At the ML-r2SCAN with HSE06 band edges level, a missing Te atom in Zn3Sn4Te3Se7O in R-3c (optimal growth conditions for forming the defect) (remark: further charges may be stable) shows a defect formation energy at mid-gap of 1.0 eV.
According to an ML model of the study of a defect (r2SCAN+rVV10, against HSE06's band edges), Si at the As position in As4S4 in P21/c (remark: further charges may be stable) has a defect formation enthalpy at mid-gap E_F under the growth conditions most favourable to the defect of 1.9 eV.
According to an ML model of the study of a defect (r2SCAN+rVV10, against HSE06's band edges), Mg at the Sb position in Sb3AsS6 in Pmc21 (remark: further charges may be stable) has a defect formation enthalpy at mid-gap E_F under the growth conditions most favourable to the defect of 0.5 eV.
According to ML-r2SCAN+rVV10 with HSE06 band edges, Bi at the Te position in Cs2Te3 in Cmc21 (optimal growth conditions for forming the defect) (remark: further charges may be stable) has a defect formation energy at mid-gap of 0.6 eV.